These calculated values have been blurred a little, so none is exact.

Approximate DFT-r2SCAN | C substituting for O complexed with Y substituting for Zr in monoclinic ZrO2 | metastable transition level above valence band (-2/-3) | about 2.4 eV
For a-Ti0.50Si0.50/Si (wide contact sample 4, dopant: In_Si, plane 2, site 2, NN: 4 Si), the shift of the electron barrier expected from approximate HSE06 + spin-orbit coupling is 0.22 eV.
For the Si0.75Ge0.25/Si(001) heterojunction with Li incorporated interstitially at the interface (1.69×10¹⁴ cm⁻²) (remark: the alloy is an ordered stand-in), we find the approximate DFT-HSE06 segregation energy (from the interior of Si0.75Ge0.25) to be -0.01 eV.
With the approximate DFT-HSE06 functional, the migration barrier (in all three dimensions) for K_i migration in BAs (F-43m, no. 216, zinc-blende, charge state +1) works out to about 1.14 eV.
Approximate DFT-r2SCAN predicts the migration barrier (along [0 1 0]) for Ge_i migration in Al2O3 (C2/m, no. 12, θ-phase, charge state +4) (remark: In r2SCAN a form with the displaced host atom further from the guest, or the host further rearranged, lies up to 0.2 eV below the lowest compact form) to be about 1.1 eV.
Note that the approximate DFT-r2SCAN binding energy (positive if they attract) (Zn_Sn(-1) + v_O(+2) → Zn_Sn–v_O(+1)) for Zn substituting for Sn complexed with an O vacancy in rutile SnO2 (P4_2/mnm, no. 136) is 1.8 eV.
With exchange and correlation described by approximate r²SCAN+rVV10, the unrelaxed work of separation for MoTe2 monolayer supported on ZrC(100) is about 0.3 J/m².
We consider Si substituting for Al complexed with an As vacancy in AlAs (remark: Si_Al–v_As(-2) can rearrange into a lower defect; Si_Al–v_As can rearrange into a lower defect; at or just beyond a band edge in HSE06), for which the approximate DFT-r2SCAN transition level above valence band (-1/-2) is about 1.86 eV.
As for O as an interstitial at the interface of Si on Si0.75Ge0.25(001) (0.83×10¹⁴ per cm²) (remark: the alloy is an ordered stand-in; a nearly equal site gives another shift), the shift of the band offsets (Si less Si0.75Ge0.25) with approximate DFT-r2SCAN comes out at about 0.0 eV.
For V_Ti-mediated Zr_Ti diffusion in TiSi2 (Fddd, no. 70, C54), the approximate DFT-r2SCAN top of the highest hop in which the guest moves is 4.01 eV.
What does approximate DFT-r2SCAN give for the activation energy of diffusion of vacancy-mediated vanadium diffusion on the Co sublattice in Co (P6_3/mmc, no. 194, hcp)? 2.94 eV.
Question: For S substituting for O in bixbyite In2O3 (remark: the host may rearrange around S_O(+4); S_O(+4) may not be converged), what is the metastable transition level below conduction band (+4/+3) in approximate DFT-HSE06? Answer: about 0.86 eV.
When Be_i migration in GeO2 (P3_121, no. 152, α-quartz, charge state +2) is treated with approximate DFT-r2SCAN, the upper bound on the migration barrier (in all three dimensions) is about 1.27 eV.
When substitutional O complexed with substitutional P in C (Fd-3m, no. 227) is treated with approximate DFT-HSE06, the transition level below conduction band (0/-1) is about 2.19 eV.
With approximate DFT-r2SCAN, the migration barrier (in all three dimensions) for Ga_i migration in Al5Y3O12 (Ia-3d, no. 230, garnet, charge state +1) is about 0.6 eV.
In the approximate DFT-r2SCAN description of V_Nb-mediated Re_Nb diffusion in Nb, the activation energy of diffusion is 4.9 eV.
The predicted metastable transition level above valence band (-1/-2) for Ga substituting for Zr complexed with Ta substituting for Zr in m-ZrO2, using approximate DFT-r2SCAN, is about 4.0 eV.
Entry for a cubic NbN(100)/hexagonal WN(10-10) stack: approximate r²SCAN+rVV10 work of separation = about 1.9 J/m².
